# A fitted model's guesses for possibly hypothetical materials (not first-principles results)

orthorhombic La4Cu3Al intermetallic (No. 31) was studied in ML-r²SCAN, where its states at the Fermi level equals 0.80 per eV per atom.
triclinic Sr2Co2Zn15 intermetallic (No. 2) was studied in ML-r²SCAN, where its states at the Fermi level equals 0.362 per eV per atom.
Ba2Mg3Pd4Al (P-4m2) was studied in ML-r²SCAN, where its states at the Fermi level equals 0.447 per eV per atom.
Within ML-r²SCAN, tetragonal Ba2Rh3PdSb4 (barium rhodium palladium antimonide) (No. 115) is found to have a states at the Fermi level of 0.583 per eV per atom.
Within ML-r²SCAN, tetragonal La2AgAl7 intermetallic (No. 99) is found to have a states at the Fermi level of 0.269 per eV per atom.
Within ML-r²SCAN, rhombohedral Sn2Be2Y8CN3 (No. 166) is found to have a states at the Fermi level of 0.344 per eV per atom.
Within ML-r²SCAN, Sr3Ir4Ga4 (I-43m) is found to have a states at the Fermi level of 0.491 per eV per atom.
orthorhombic Sr2PtGa3 intermetallic (No. 69) was studied in ML-r²SCAN+rVV10, where its states at the Fermi level equals 0.501 per eV per atom.
Within ML-r²SCAN, tetragonal Nb4Mg3Rh intermetallic (No. 123) is found to have a states at the Fermi level of 0.630 per eV per atom.
Within ML-r²SCAN, orthorhombic La2Zn3Ga intermetallic (No. 69) is found to have a states at the Fermi level of 0.73 per eV per atom.
monoclinic Sc5MoN6 (scandium molybdenum nitride) (No. 12) was studied in ML-r²SCAN, where its states at the Fermi level equals 0.096 per eV per atom.
Within ML-r²SCAN, orthorhombic ZrNb3 intermetallic (No. 63) is found to have a states at the Fermi level of 1.29 per eV per atom.
ScZr2Ag6 (R-3m) was studied in ML-r²SCAN, where its states at the Fermi level equals 0.631 per eV per atom.
Within ML-r²SCAN+rVV10, monoclinic Na3MgSnBi4 intermetallic (No. 8) is found to have a states at the Fermi level of 0.244 per eV per atom.
Within ML-r²SCAN, Ir5Pd7 (I4mm) is found to have a states at the Fermi level of 1.31 per eV per atom.
Within ML-r²SCAN, CaSc2Au (Cmcm) is found to have a states at the Fermi level of 0.74 per eV per atom.